Estimates from a network trained on simulations (not calculations).

* Al0.3125Ga0.6875As–GaAs0.4375P0.5625 heterointerface, pseudomorphic on GaAs(001): ML-HSE06 with spin–orbit coupling (remark: this method failed a lab check) conduction-band edge of GaAs0.4375P0.5625 above that of Al0.3125Ga0.6875As 0.02 eV
* In0.0625Al0.9375As0.6875P0.3125/GaAs0.5625P0.4375 on Zn0.625Cd0.375S0.125Se0.875(110): ML-HSE06 with spin–orbit coupling (remark: this method failed a lab check) conduction-band edge of GaAs0.5625P0.4375 above that of In0.0625Al0.9375As0.6875P0.3125 -0.24 eV